Estimates for ideal, clean interfaces

Q: What does estimated r²SCAN+rVV10 give for Mg(0001) on WO3(010) (monoclinic tungsten trioxide structure) (remark: this method failed a lab check: a work of adhesion's change between two substrates)?
A: The work of separation is 1.92 J/m².

Task: estimate the estimated r²SCAN+rVV10 result for the orthorhombic Pd7Se4 (110)/rhombohedral double perovskite Ba2BiSbO6 (10-11) interface (remark: this method failed a lab check: work of separation).
Answer: work of separation 0.96 J/m²

Task: estimate the estimated r²SCAN+rVV10 result for the hexagonal Ru7B3 (10-10)/tetragonal CoPt (001) interface.
Answer: work of separation 4.47 J/m²

Task: estimate the estimated r²SCAN+rVV10 result for the hexagonal MgB2 (10-11)/face-centered cubic Pt (111) interface.
Answer: work of separation 3.9 J/m²

Q: What does estimated r²SCAN+rVV10 give for the cubic Sc3InN (110)/cubic CuI (110) interface (remark: this method failed a lab check: work of separation)?
A: The work of separation is 1.69 J/m².

Task: estimate the estimated r²SCAN+rVV10 result for the rhombohedral NaLuS2 (10-14)/orthorhombic FeP2 (101) interface.
Answer: work of separation 0.9 J/m²

Task: estimate the estimated r²SCAN+rVV10 result for the orthorhombic KAuO2 (010)/B1 LiF (100) interface.
Answer: work of separation 0.2 J/m²

Task: estimate the estimated r²SCAN+rVV10 result for the orthorhombic InBr (010)/orthorhombic LiC (112) interface.
Answer: work of separation 0.43 J/m²

Q: What does estimated r²SCAN+rVV10 give for the rhombohedral Y2C (10-14)/hexagonal Co (0001) interface?
A: The work of separation is 2.82 J/m².

Q: What does estimated r²SCAN+rVV10 give for I4/mmm NbPd3(101) on Imma BaAg2(011)?
A: The work of separation is 2.3 J/m².

Q: What does estimated r²SCAN+rVV10 give for P-3m1 SrZn2As2(10-11) on P63/mmc Li3As(10-10)?
A: The work of separation is 0.67 J/m².

Q: What does estimated r²SCAN+rVV10 give for P63/mmc Ru(0001) on Fd-3m LaRh2(100)?
A: The work of separation is 3.63 J/m².

Task: estimate the estimated r²SCAN+rVV10 result for the fcc Cu (111)/orthorhombic ZrGe2 (021) interface.
Answer: work of separation 2.31 J/m²

Q: What does estimated r²SCAN+rVV10 give for the hexagonal ZrB2 (11-20)/anti-K2NiF4-type Ca4Bi2O (001) interface (remark: this method failed a lab check: work of separation)?
A: The work of separation is 1.34 J/m².

Task: estimate the estimated r²SCAN+rVV10 result for the cubic BaSe (100)/cubic KHgF3 (100) interface.
Answer: work of separation 1.77 J/m²

Task: estimate the estimated r²SCAN+rVV10 result for P42/mnm MoO2(001) on P213 RhSi(110).
Answer: work of separation 1.95 J/m²

Task: estimate the estimated r²SCAN+rVV10 result for the cubic ZrN (100)/orthorhombic YSi (010) interface.
Answer: work of separation 1.36 J/m²

Task: estimate the estimated r²SCAN+rVV10 result for the monoclinic Nb2O5 (001)/hexagonal AlN (10-10) interface.
Answer: work of separation 1.6 J/m²

Q: What does estimated r²SCAN+rVV10 give for the HfO2 (011) (Pbca)/yellow TlI (010) interface?
A: The work of separation is 0.64 J/m².

Q: What does estimated r²SCAN+rVV10 give for the ε-GaSe (0001)/orthorhombic Ba2ZnAs2 (110) interface?
A: The work of separation is 0.39 J/m².

Task: estimate the estimated r²SCAN+rVV10 result for the cubic YB12 (111)/cubic ThO2 (111) interface (remark: this method failed a lab check: work of separation).
Answer: work of separation 1.62 J/m²

Task: estimate the estimated r²SCAN+rVV10 result for the CsCl-type HoRh (110)/hexagonal La (0001) interface.
Answer: work of separation 2.31 J/m²

Task: estimate the estimated r²SCAN+rVV10 result for the hexagonal CuS (0001)/L12 ScRh3 (110) interface.
Answer: work of separation 2.62 J/m²

Q: What does estimated r²SCAN+rVV10 give for Fm-3m Th(111) on P63/mmc C(0001)?
A: The work of separation is 1.08 J/m².

Task: estimate the estimated r²SCAN+rVV10 result for P42/nmc HfO2(100) on R-3c Ga2O3(01-12).
Answer: work of separation 2.15 J/m²

Q: What does estimated r²SCAN+rVV10 give for P63/mmc Tm(0001) on Pbcn W2C(010)?
A: The work of separation is 4.44 J/m².

Q: What does estimated r²SCAN+rVV10 give for the hexagonal Nb4AlC3 (0001)/trigonal Ge2Sb2Te5 (0001) interface (remark: this method failed a lab check: work of separation)?
A: The work of separation is 2.36 J/m².

Q: What does estimated r²SCAN+rVV10 give for Fm-3m Pd(111) on P42/nmc HfO2(101) (remark: this method failed a lab check: work of separation)?
A: The work of separation is 1.4 J/m².

Task: estimate the estimated r²SCAN+rVV10 result for the D03 LaMg3 (100)/orthorhombic SrCO3 (101) interface (remark: this method failed a lab check: work of separation).
Answer: work of separation 0.99 J/m²

Q: What does estimated r²SCAN+rVV10 give for the trigonal CaI2 (0001)/orthorhombic BaCu2S2 (001) interface?
A: The work of separation is 0.27 J/m².

Q: What does estimated r²SCAN+rVV10 give for Fm-3m Ir(111) on Fm-3m NbN(100)?
A: The work of separation is 3.89 J/m².

Task: estimate the estimated r²SCAN+rVV10 result for P-3m1 Ni2In3(0001) on Pnnm Bi2O2S(110) (remark: this method failed a lab check: work of separation).
Answer: work of separation 0.65 J/m²